Estimates, from a fitted model

For each compound: ML-estimated dielectric constant; ML-estimated volume per atom [Å³/atom]; ML-estimated elastic modulus [gigapascals]; ML-estimated incompressibility [GPa]
NbBiPtO<sub>6</sub> [P-31c, No. 163]: 37.9, 13.11, 150, 143
MgCdH<sub>4</sub>P<sub>4</sub>O<sub>10</sub>: 5.8, 12.13, 59, 41.3
Li<sub>4</sub>La<sub>3</sub>Gd<sub>3</sub>W<sub>2</sub>O<sub>17</sub>: 24.0, 12.45, 142, 120
Ba<sub>2</sub>NbTlO<sub>6</sub>: 44.1, 14.88, 166, 135
CaLa<sub>2</sub>P<sub>2</sub>IrO<sub>11</sub>: 11.5, 12.93, 123, 125
Ba<sub>2</sub>SrGe<sub>2</sub>O<sub>7</sub>: 10.8, 16.77, 92, 76
Ba<sub>0.92</sub>Ca<sub>0.08</sub>ZrO<sub>3</sub>: 53, 14.66, 237, 153
CrRu<sub>2</sub>BrO<sub>4</sub>: 10.3, 13.35, 119, 97
SrBi2Sb2O9 [I4/mmm]: 32.8, 13.64, 154, 107
Pt(NO<sub>3</sub>)<sub>2</sub>: 5.2, 12.94, 38.1, 25.3
Fe<sub>2</sub>O<sub>11</sub>S<sub>4</sub>: 6.4, 13.93, 48.6, 30.8
Ca<sub>2</sub>GdSbO<sub>6</sub>: 17.8, 13.24, 185, 144
Li2WS4: 6.4, 23.1, 21.1, 15.2
Mg0.92Sr0.08MnO3: 16.3, 9.66, 255, 189
TiCaGe<sub>3</sub>O<sub>9</sub> [P-6c2, No. 188]: 12.3, 12.93, 131, 112
Cs2As4Zn4O15: 7.3, 16.68, 46.1, 35.2
Ba3FeNb2O9: 38.5, 13.70, 178, 144
HoCdO3: 14.7, 13.97, 130, 140
YbNdO<sub>3</sub>: 23.2, 14.14, 185, 150
BaCa<sub>2</sub>La<sub>4</sub>Ga<sub>2</sub>O<sub>12</sub>: 25.2, 14.43, 156, 124
NdAg₃Ge₂O₇: 11.7, 14.31, 71, 96
LaGd<sub>3</sub>Nb<sub>4</sub>Ru<sub>3</sub>O<sub>22</sub>: 25.7, 12.60, 159, 148
Sr<sub>2</sub>ZnO<sub>2</sub>Cl<sub>1.96</sub>I<sub>0.04</sub> [I4/mmm, No. 139]: 12.2, 18.28, 82, 63
K<sub>6</sub>MgS<sub>4</sub>: 7.6, 29.2, 30.5, 25.4